In place of calculations or measurements, all entries below give a machine-learned model's estimate of what the named method would yield. Some random noise has been added.

We report the ML-DFT-HSE06 interstitial detachment energy (cost of moving the added interstitial far from the cluster, all species neutral) for interstitial hydrogen attached to the vacancy-centred B4V cluster in germanium as 3.2 eV.
Going by ML-DFT-HSE06, the interstitial detachment energy (cost of moving the added interstitial far from the cluster, all species neutral) for the complex formed when an extra carbon atom between lattice sites joins a vacancy whose nearest neighbours include one S in diamond-cubic Ge (Fd-3m) should be 3.59 eV.
For an interstitial Au atom paired with an interstitial Sc atom in Si, the binding energy (positive if bound) for neutral defects expected from ML-DFT-HSE06 is about 1.8 eV.
In this work, the E_bind (> 0 is attractive) for neutral defects for Pt on Si's site next to interstitial Cr in zinc-blende SiGe (F-43m, an ordered alloy) at the ML-DFT-HSE06 level is about 1.3 eV.
For the total binding energy for the dopant-decorated vacancy As3BiV in diamond-cubic Ge (Fd-3m) (remark: all defects neutral), the ML-DFT-HSE06 value is about 6.28 eV.
For iron in an interstitial position next to sulfur in an interstitial position in Si-I, ML-DFT-HSE06 gives the association energy (energy released on pairing) for neutral pair from neutral constituents as about 1.1 eV.
For N on Ge's site next to interstitial Al in diamond-cubic Ge (Fd-3m), we find the ML-DFT-HSE06 association energy (energy released on pairing) for neutral pair from neutral constituents to be 3.4 eV.
Method: ML-DFT-HSE06; property: total neutral-cluster binding energy; structure: a single SeSnV defect in diamond cubic Si (Fd-3m); value: about 4.04 eV.
The ML-DFT-HSE06 value of the binding energy of the complex (neutral pair from neutral constituents, positive means attraction) for Fe on Si's site next to P on Ge's site in zinc-blende SiGe (F-43m, an ordered alloy) is 2.1 eV.
The table lists the ML-DFT-HSE06 binding energy (positive if they attract) (between neutral defects) for the Cu-Li pair (Cu$_{Si}$–Li$_{Si}$) in silicon-I as 1.34 eV.
Using ML-DFT-HSE06, we find that the interstitial trapping energy (energy before capture minus energy after, neutral charge states throughout) for the complex formed when a single zinc interstitial joins a complex of one vacancy and two Te on adjoining lattice sites in silicon-I is 3.61 eV.
With ML-DFT-HSE06, the full dissociation energy (cost of separating the cluster into a vacancy and individual dopants, all neutral) for a vacant site bordered by two Bi and one C in substitutional positions in diamond-cubic Ge (Fd-3m) is about 3.5 eV.
